Rough figures, taken from calculations and perturbed at random

Compound & Symmetry & System & Method & Remark & Result \\
\hline
α-quartz SiO2 & - & substitutional Zr on the Si sublattice beside Ga at a Si site & approximate HSE06 & the host may rearrange around Ga_Si–Zr_Si(+1) & +1/0 charge-state transition energy above the VBM 0.76 eV \\
monoclinic Ga2O3 & - & C on O's site next to interstitial Ga & approximate HSE06 & C_O–Ga_i(+6) may not be converged & depth of the +6/+3 level below the CBM 2.51 eV \\
ZnO & P63mc & Fe migration by the interstitial mechanism, wurtzite, charge +3, unpaired electrons: 5 & approximate r2SCAN & In r2SCAN a form with the displaced host atom further from the guest, or the host further rearranged, lies up to 0.3 eV below the lowest compact form & kinetic barrier to long-range diffusion (within the (0 0 1) plane) 1.27 eV \\
quartz-type GeO2 & - & first-neighbour pair formed by N occupying one O site and N on the O sublattice & approximate HSE06 & - & binding energy for E_F pinned at mid-gap 1.86 eV \\
α-Al2O3 & - & La at an Al site beside Ge replacing an Al atom & approximate HSE06 & - & association energy for Ge_Al(-1) + La_Al(0) → Ge_Al–La_Al(-1) -0.06 eV \\
zinc-blende GaAs & - & 1NN complex of a single As atom replacing Ga with the Se-on-As substitution & approximate HSE06 & - & binding energy of the pair in charge state +1 0.81 eV \\
wurtzite AlN & P63mc & complex of substitutional Mg on the Al site and the Ca_Al substitutional defect at nearest-neighbour separation & approximate HSE06 & - & complex binding energy for total charge -2 -1.21 eV \\
diamond-cubic Ge & - & Li_i interstitial beside Ga at a Ge site & approximate HSE06 & - & binding energy (Fermi level at mid-gap) 0.27 eV \\
HfZrO4 & Pc & complex of W at a site normally held by Hf and C occupying one O site at nearest-neighbour separation, an ordered alloy & approximate HSE06 & the host may rearrange around C_O–W_Hf(+8); C_O–W_Hf(+8) may not be converged; the host may rearrange around C_O(+6); C_O(+6) may not be converged & complex binding energy for total charge +8 -1.32 eV \\
wurtzite GaN & P63mc & nearest-neighbour pair of interstitial Ga and the As-on-N substitution & approximate HSE06 & - & binding energy (positive if they attract) (As_N(0) + Ga_i(+1) → As_N–Ga_i(+1)) 1.06 eV \\
InGaZnO4 & P2/m & complex of interstitial H and the F_i defect at nearest-neighbour separation, an ordered alloy & approximate HSE06 & F_i can rearrange into a lower defect & binding energy (positive if they attract) (Fermi level at mid-gap) 0.96 eV \\
rutile SnO2 & - & F_O-V_Sn pair & approximate HSE06 & the host may rearrange around F_O–v_Sn(0); F_O–v_Sn can rearrange into a lower defect & E(0/-2) − E_VBM 2.32 eV \\
bulk hexagonal BN & - & N substituting for B paired with N replacing a B atom & approximate HSE06 & the host may rearrange around N_B–N_B(-1); the host may rearrange around N_B(-1) & binding energy (positive if they attract) (N_B(-1) + N_B(0) → N_B–N_B(-1)) 0.56 eV \\
antiferrodistortive SrTiO3 & - & sodium atom occupying a strontium site paired with the strontium vacancy & approximate HSE06 & sensitive to the host's soft mode; the perfect host can distort, which the reference lacks; the host may rearrange around Na_Sr–v_Sr(0); the host may rearrange around v_Sr(0) & binding energy of the neutral pair 0.46 eV \\
Sc2O3 & - & Ti in interstitial configuration in charge state +2, bixbyite, unpaired electrons: 2 & approximate HSE06 & - & hopping barrier for long-range diffusion (in all three dimensions) 1.96 eV \\
monoclinic HfO2 & - & complex of the Sr_Hf substitutional defect and the F interstitial at nearest-neighbour separation & approximate HSE06 & Sr_Hf–F_i(0) can rearrange into a lower defect; the host may rearrange around Sr_Hf–F_i(0); Sr_Hf–F_i can rearrange into a lower defect; the host may rearrange around Sr_Hf(0); the host may rearrange around F_i(0); F_i can rearrange into a lower defect & E_B (neutral) 1.41 eV \\